Output of a DFT surrogate for possibly hypothetical materials (not first-principles results):

Crystal & Functional & Dipole potential step across the interface [eV] \\
\hline
trigonal platinum disulfide (0001)/tetragonal silver gallium selenide (101) interface & ML-r²SCAN+rVV10 & 0.01 \\
cubic gadolinium titanate (100)/orthorhombic dicalcium silicide (011) interface & ML-r²SCAN+rVV10 & 0.73 \\
cubic lead selenide (100)/trigonal BaMg$_2$P$_2$ (10-11) interface & ML-r²SCAN+rVV10 & 0.83 \\
cubic calcium fluoride (110)/orthorhombic Bi$_2$Al$_4$O$_9$ (100) interface & ML-r²SCAN+rVV10 & 0.01 \\
monoclinic CaGa$_4$O$_7$ (20-1)/cubic boron arsenide (110) interface & ML-r²SCAN+rVV10 & -0.63 \\
Pnma YScO3(100) on F-43m AlP(100) & ML-r²SCAN+rVV10 & -1.76 \\
orthorhombic Rb$_2$Se$_3$ (010)/rhombohedral Ba$_3$W$_2$O$_9$ (01-12) interface & ML-r²SCAN+rVV10 & -0.94 \\
hexagonal titanium (0001)/cubic cadmium telluride (111)B interface & ML-r²SCAN+rVV10 & 0.00 \\
tetragonal lanthanum oxybromide (001)/orthorhombic AlInN$_2$ (010) [wurtzite (10-10)] interface & ML-r²SCAN+rVV10 & -0.41 \\
orthorhombic yttrium monosilicide (010)/cubic barium zirconate (100) interface & ML-r²SCAN+rVV10 & 0.27 \\
cubic lithium bromide (100)/cubic K$_3$OI (100) interface & ML-r²SCAN+rVV10 & 1.44 \\
cubic zirconium nitride (100)/rhombohedral calcium carbonate (10-14) interface & ML-r²SCAN+rVV10 & 0.06 \\